Approximate values from a learned model for materials that may not exist:

Hf<sub>2</sub>SiN<sub>4</sub> in P-4m2
functional: ML-DFT (r2SCAN)
estimated band gap: 0.1 eV

Sc<sub>6</sub>GeTe<sub>2</sub> in Pnma
functional: ML-DFT (r2SCAN)
estimated band gap: 0.0 eV

LiPdSn in F-43m
functional: ML-DFT (r2SCAN)
estimated band gap: 0.0 eV

CaSiMg<sub>2</sub> in P4/mmm
functional: ML-DFT (r2SCAN)
estimated band gap: 0.0 eV

Y<sub>7</sub>Ni<sub>2</sub>S<sub>2</sub> in Imm2
functional: ML-DFT (r2SCAN)
estimated band gap: 0.0 eV

Ta<sub>4</sub>PtZn<sub>2</sub> in P-3c1
functional: ML-DFT (r2SCAN)
estimated band gap: 0.0 eV

K<sub>2</sub>Cl<sub>2</sub>O<sub>4</sub>·8H<sub>2</sub>O in P-1
functional: ML-r2SCAN+rVV10
estimated band gap: 4.5 eV

KNa2AlO3 in Pnma
functional: ML-DFT (r2SCAN)
estimated band gap: 3.7 eV

Li<sub>5</sub>Ir<sub>4</sub>Cl in R-3m
functional: ML-r2SCAN+rVV10
estimated band gap: 0.0 eV

Y<sub>3</sub>IrGa<sub>3</sub> in Cmcm
functional: ML-DFT (r2SCAN)
estimated band gap: 0.0 eV

BaPt<sub>3</sub>B in P-6m2
functional: ML-DFT (r2SCAN)
estimated band gap: 0.0 eV

Mg<sub>2</sub>HfS<sub>6</sub> in R-3m
functional: ML-DFT (r2SCAN)
estimated band gap: 1.3 eV

monoclinic RuIn₇Mg₈F₄₀ in C2
functional: ML-DFT (r2SCAN)
estimated band gap: 1.1 eV

K<sub>4</sub>TlVCr<sub>2</sub>O<sub>12</sub> in P-3
functional: ML-DFT (r2SCAN)
estimated band gap: 2.6 eV

Hf2BTe in R-3m
functional: ML-r2SCAN+rVV10
estimated band gap: 0.0 eV

Na<sub>2</sub>CaHf<sub>5</sub>N<sub>8</sub> in P2/m
functional: ML-DFT (r2SCAN)
estimated band gap: 1.3 eV